At the ML-r2SCAN level, TiHf2B4 (Immm) shows a ħω_p (max) of 4.95 eV.